{"compound": "Cd4BeTe5", "space_group": "I-4", "method": "ML-DD-r²SCANH with spin-orbit coupling", "difference between the lowest direct and fundamental band gaps (E_dir − Eg) in DD-r2SCANH [eV]": 0.00}
{"compound": "Zn4O3S", "space_group": "P-43m", "method": "ML-DD-r²SCANH with spin-orbit coupling", "difference between the lowest direct and fundamental band gaps (E_dir − Eg) in DD-r2SCANH [eV]": 0.00}
{"compound": "MgGa4Al6O16", "space_group": "P2/c", "method": "ML-DD-r²SCANH", "difference between the lowest direct and fundamental band gaps (E_dir − Eg) in DD-r2SCANH [eV]": 0.02}
{"compound": "MgLa4Al6O16", "space_group": "P2/c", "method": "ML-DD-r²SCANH", "difference between the lowest direct and fundamental band gaps (E_dir − Eg) in DD-r2SCANH [eV]": 0.02}
{"compound": "LiAgGa2Te4", "space_group": "I-4", "method": "ML-DD-r²SCANH with spin-orbit coupling", "difference between the lowest direct and fundamental band gaps (E_dir − Eg) in DD-r2SCANH [eV]": 0.00}
{"compound": "KLaW2O8", "space_group": "C2/m", "method": "ML-DD-r²SCANH", "difference between the lowest direct and fundamental band gaps (E_dir − Eg) in DD-r2SCANH [eV]": 0.04}
{"compound": "GdAlCl6", "space_group": "Fm-3m", "method": "ML-DD-r²SCANH with spin-orbit coupling", "difference between the lowest direct and fundamental band gaps (E_dir − Eg) in DD-r2SCANH [eV]": 0.04}
{"compound": "LaNSe", "space_group": "C2/m", "method": "ML-DD-r²SCANH with spin-orbit coupling", "difference between the lowest direct and fundamental band gaps (E_dir − Eg) in DD-r2SCANH [eV]": 0.11}
{"compound": "KAuBa2Ge4S", "space_group": "P-42m", "method": "ML-DD-r²SCANH with spin-orbit coupling", "difference between the lowest direct and fundamental band gaps (E_dir − Eg) in DD-r2SCANH [eV]": 0.11}
{"compound": "BaAgB3S6", "space_group": "Cc", "method": "ML-DD-r²SCANH with spin-orbit coupling", "difference between the lowest direct and fundamental band gaps (E_dir − Eg) in DD-r2SCANH [eV]": 0.11}
{"compound": "Na5Sc4In6Cu5Te20", "space_group": "Cc", "method": "ML-DD-r²SCANH with spin-orbit coupling", "difference between the lowest direct and fundamental band gaps (E_dir − Eg) in DD-r2SCANH [eV]": 0.04}
{"compound": "Ba3Ca2Te3O6F16", "space_group": "Pnma", "method": "ML-DD-r²SCANH with spin-orbit coupling", "difference between the lowest direct and fundamental band gaps (E_dir − Eg) in DD-r2SCANH [eV]": 0.00}
{"compound": "Na3GeTe3", "space_group": "P-31m", "method": "ML-DD-r²SCANH with spin-orbit coupling", "difference between the lowest direct and fundamental band gaps (E_dir − Eg) in DD-r2SCANH [eV]": 0.03}
{"compound": "C14H6N6Se", "space_group": "P-1", "method": "ML-DD-r²SCANH with spin-orbit coupling", "difference between the lowest direct and fundamental band gaps (E_dir − Eg) in DD-r2SCANH [eV]": 0.06}
{"compound": "Ba3NiTa2O9", "space_group": "P-3m1", "method": "ML-DD-r²SCANH with spin-orbit coupling", "difference between the lowest direct and fundamental band gaps (E_dir − Eg) in DD-r2SCANH [eV]": 0.12}
{"compound": "B2Si2O7", "space_group": "C2/m", "method": "ML-DD-r²SCANH with spin-orbit coupling", "difference between the lowest direct and fundamental band gaps (E_dir − Eg) in DD-r2SCANH [eV]": 0.08}
{"compound": "Ba2InTaO6", "space_group": "I4/m", "method": "ML-DD-r²SCANH with spin-orbit coupling", "difference between the lowest direct and fundamental band gaps (E_dir − Eg) in DD-r2SCANH [eV]": 0.01}
{"compound": "SrAgCoGeS4", "space_group": "I-4", "method": "ML-DD-r²SCANH with spin-orbit coupling", "difference between the lowest direct and fundamental band gaps (E_dir − Eg) in DD-r2SCANH [eV]": 0.13}
{"compound": "Be8Zn4Te9O3", "space_group": "P-43m", "method": "ML-DD-r²SCANH with spin-orbit coupling", "difference between the lowest direct and fundamental band gaps (E_dir − Eg) in DD-r2SCANH [eV]": 0.01}
{"compound": "K2CaCd2O4", "space_group": "C2/m", "method": "ML-DD-r²SCANH", "difference between the lowest direct and fundamental band gaps (E_dir − Eg) in DD-r2SCANH [eV]": 0.02}
{"compound": "LiLaSe2", "space_group": "R-3m", "method": "ML-DD-r²SCANH", "difference between the lowest direct and fundamental band gaps (E_dir − Eg) in DD-r2SCANH [eV]": 0.77}
{"compound": "Cd2AlNbO6", "space_group": "R3", "method": "ML-DD-r²SCANH with spin-orbit coupling", "difference between the lowest direct and fundamental band gaps (E_dir − Eg) in DD-r2SCANH [eV]": 0.11}
{"compound": "MgSr3Te4", "space_group": "I-42m", "method": "ML-DD-r²SCANH with spin-orbit coupling", "difference between the lowest direct and fundamental band gaps (E_dir − Eg) in DD-r2SCANH [eV]": 0.01}
{"compound": "BaErAgS3", "space_group": "Cmcm", "method": "ML-DD-r²SCANH", "remark": "4f levels left out", "difference between the lowest direct and fundamental band gaps (E_dir − Eg) in DD-r2SCANH [eV]": 0.29}
{"compound": "KTbGaF6", "space_group": "Pc", "method": "ML-DD-r²SCANH", "remark": "4f levels left out", "difference between the lowest direct and fundamental band gaps (E_dir − Eg) in DD-r2SCANH [eV]": 0.13}
{"compound": "SrCa2HfPbO6", "space_group": "R3c", "method": "ML-DD-r²SCANH with spin-orbit coupling", "difference between the lowest direct and fundamental band gaps (E_dir − Eg) in DD-r2SCANH [eV]": 0.04}
{"compound": "Li2SrS2", "space_group": "P-3m1", "method": "ML-DD-r²SCANH with spin-orbit coupling", "difference between the lowest direct and fundamental band gaps (E_dir − Eg) in DD-r2SCANH [eV]": 0.55}
{"compound": "AgAlSiSe4", "space_group": "I-4", "method": "ML-DD-r²SCANH with spin-orbit coupling", "difference between the lowest direct and fundamental band gaps (E_dir − Eg) in DD-r2SCANH [eV]": 0.14}
{"compound": "Zn3Se2Te", "space_group": "Cc", "method": "ML-DD-r²SCANH with spin-orbit coupling", "difference between the lowest direct and fundamental band gaps (E_dir − Eg) in DD-r2SCANH [eV]": 0.00}
{"compound": "MgZn3Se4", "space_group": "P-42_1c", "method": "ML-DD-r²SCANH with spin-orbit coupling", "difference between the lowest direct and fundamental band gaps (E_dir − Eg) in DD-r2SCANH [eV]": 0.00}
{"compound": "Cd2Si2As3P", "space_group": "C2", "method": "ML-DD-r²SCANH with spin-orbit coupling", "difference between the lowest direct and fundamental band gaps (E_dir − Eg) in DD-r2SCANH [eV]": 0.00}
{"compound": "Ca3Si4O10(O2)", "space_group": "Cc", "method": "ML-DD-r²SCANH", "difference between the lowest direct and fundamental band gaps (E_dir − Eg) in DD-r2SCANH [eV]": 0.02}